Machine-learning estimates, not calculations

| Compound | Space group | System | Theory | Remark | Result |
|---|---|---|---|---|---|
| ZrSiO4 | I41/amd | Li on Zr's site next to interstitial Cl | ML-estimated HSE06 hybrid DFT | - | E_bind ((Li_Zr–Cl_i)′′′ from Li_Zr′′′ + Cl_i×, energy released on pairing) 1.12 eV |
| diamond cubic Si | Fd-3m | Mg–Al defect pair (Mg_Si–Al_Si) | surrogate HSE06 hybrid DFT | - | E_bind (neutral defects, energy released on pairing) 1.33 eV |
| wurtzite AlN | P63mc | As on N's site next to As on N's site | ML-estimated HSE06 hybrid DFT | - | E_bind ((As_N–As_N)• from As_N× + As_N•, energy released on pairing) 0.76 eV |
| monoclinic InGaZnO4 | P2/m | F–Sc defect pair (F_i–Sc_Zn), an ordered alloy | surrogate HSE06 hybrid DFT | shallow levels aren't counted | charge-state transition level (1+/2+) referenced to the VBM 0.01 eV |
| θ-Al2O3 | - | Cu–Hf defect pair (Cu_i–Hf_Al) | ML-HSE06 hybrid DFT | shallow levels aren't counted | charge-state transition level (0/2+) referenced to the VBM 4.8 eV |
| monoclinic HfZrO4 | Pc | Na–Y defect pair (Na_i–Y_Hf), an ordered alloy | surrogate HSE06 hybrid DFT | - | E_bind ((Y_Hf–Na_i)• from Y_Hf× + Na_i•, energy released on pairing) 0.1 eV |
| zinc-blende GaAs | F-43m | Se on As's site next to Ta on Ga's site | ML-estimated HSE06 hybrid DFT | shallow levels aren't counted | charge-state transition level (2+/3+) referenced to the VBM 0.07 eV |
| β-Si3N4 | - | Fe–Sn defect pair (Fe_i–Sn_Si) | surrogate HSE06 hybrid DFT | - | E_bind (Fermi level at the valence band maximum, energy released on pairing) 0.15 eV |
| 4H-SiC | - | Te–Na defect pair (Te_C–Na_C) | estimated HSE06 hybrid DFT | shallow levels aren't counted | charge-state transition level (3+/4+) referenced to the VBM 0.01 eV |
| rutile TiO2 | - | N–Li defect pair (N_i–Li_i) | surrogate HSE06 hybrid DFT | - | E_bind ((Li_i–N_i)•••• from Li_i• + N_i•••, energy released on pairing) 0.18 eV |
| ordered zinc-blende SiGe | F-43m | interstitial Mg diffusion, net charge 0 | surrogate HSE06 hybrid DFT | - | migration barrier 1.32 eV |
| La2O3 | P-3m1 | Ba migration by the vacancy mechanism, hexagonal, on La's site, paired with a vacancy of La, charge -4 | ML-predicted r2SCAN meta-GGA | - | migration barrier 1.99 eV |
| tetragonal SnO | P4/nmm | interstitial Be diffusion, doubly positive | surrogate HSE06 hybrid DFT | - | migration barrier 0.8 eV |
| cubic InP | F-43m | Li–C defect pair (Li_In–C_P) | ML-estimated HSE06 hybrid DFT | shallow levels aren't counted | charge-state transition level (1-/0) referenced to the VBM 0.39 eV |
| fluorite-type CaF2 | Fm-3m | interstitial As diffusion, singly positive | ML-estimated r2SCAN meta-GGA | - | migration barrier 1.14 eV |
| monoclinic ZrO2 | - | Te–Al defect pair (Te_O–Al_Zr) | ML-HSE06 hybrid DFT | shallow levels aren't counted | charge-state transition level (1+/3+) referenced to the VBM 1.64 eV |
| MoS2 | P63/mmc | W migration by the interstitial mechanism, bulk 2H, charge +2 | estimated r2SCAN meta-GGA | - | migration barrier 1.32 eV |
| rutile SnO2 | P42/mnm | interstitial K diffusion, singly positive | surrogate r2SCAN meta-GGA | - | migration barrier 0.43 eV |
| 2H-WSe2 | P63/mmc | Na on W's site next to interstitial Na | ML-estimated HSE06 hybrid DFT | shallow levels aren't counted | charge-state transition level (2-/1-) referenced to the VBM 0.65 eV |
| monoclinic HfO2 | P21/c | interstitial Te diffusion, net charge 0 | ML-estimated r2SCAN meta-GGA | - | migration barrier 1.96 eV |
| bixbyite In2O3 | Ia-3 | interstitial W diffusion, doubly positive | ML-estimated r2SCAN meta-GGA | - | migration barrier 1.7 eV |
| beta-Ga2O3 | C2/m | Al on Ga's site next to interstitial N | ML-predicted HSE06 hybrid DFT | - | E_bind (Fermi level in the middle of the gap, energy released on pairing) 0.08 eV |
| zinc-blende ZnS | F-43m | In on Zn's site next to In on Zn's site | ML-predicted HSE06 hybrid DFT | - | E_bind ((In_Zn–In_Zn)• from In_Zn× + In_Zn•, energy released on pairing) 0.12 eV |
| α-quartz SiO2 | P3221 | interstitial Cr diffusion, triply positive | estimated r2SCAN meta-GGA | - | migration barrier 0.48 eV |
| zinc-blende AlAs | F-43m | interstitial Ga diffusion, net charge 0 | ML-predicted r2SCAN meta-GGA | - | migration barrier 1.29 eV |
| cubic C | Fd-3m | S–Re defect pair (S_C–Re_C) | ML-estimated HSE06 hybrid DFT | - | E_bind ((Re_C–S_C)•••• from Re_C•• + S_C••, energy released on pairing) -2.75 eV |
| cubic Sc2O3 | Ia-3 | Fe on Sc's site next to Ge on Sc's site | ML-HSE06 hybrid DFT | - | E_bind (Fermi level at the conduction band minimum, energy released on pairing) -0.59 eV |
| wurtzite GaN | P63mc | Li–Hf defect pair (Li_Ga–Hf_Ga) | ML-estimated HSE06 hybrid DFT | shallow levels aren't counted | charge-state transition level (1-/0) referenced to the VBM 0.73 eV |
| α-quartz GeO2 | P3121 | interstitial H next to interstitial Li | ML-predicted HSE06 hybrid DFT | shallow levels aren't counted | charge-state transition level (0/2+) under the CBM 1.94 eV |
| wurtzite BeO | P63mc | diffusion of Be-site Mo via Be vacancies, doubly negative | estimated r2SCAN meta-GGA | - | migration barrier 2.44 eV |
| ZnSe | F-43m | Te migration by the vacancy mechanism, zinc-blende, on Se's site, paired with a vacancy of Se, charge 0 | ML-r2SCAN meta-GGA | - | migration barrier 2.43 eV |
| GaSb | F-43m | Pd migration by the interstitial mechanism, zinc-blende, charge 0 | ML-r2SCAN meta-GGA | - | migration barrier 0.33 eV |